Approximate values from a learned model for possibly hypothetical materials (not simulated directly)

1. SrPdAuGa2 (P4/nmm, #129): ML-r2SCAN meta-GGA reflectance at a wavelength of 450 nm 64.2 %
2. Y11Si2B2Pd6Rh9 (Cc, #9): ML-r2SCAN meta-GGA reflectance at a wavelength of 450 nm 46.8 %
3. La2IrPt (P21/m, #11): ML-r2SCAN meta-GGA reflectance at a wavelength of 450 nm 53.1 %
4. Ca4YAg5 (P4/mmm): ML-r2SCAN meta-GGA reflectance at a wavelength of 450 nm 52.0 %
5. Ca3Ir2Al4 (C2/m, #12): ML-r2SCAN meta-GGA reflectance at a wavelength of 450 nm 48.1 %
6. YHf4N5 (I4/m, #87): ML-r2SCAN meta-GGA reflectance at a wavelength of 450 nm 59.9 %
7. Mn2N (P63mc): ML-r2SCAN meta-GGA reflectance at a wavelength of 450 nm 42.6 %
8. Ti10AuSb5 (I422, #97): ML-r2SCAN meta-GGA reflectance at a wavelength of 450 nm 41.4 %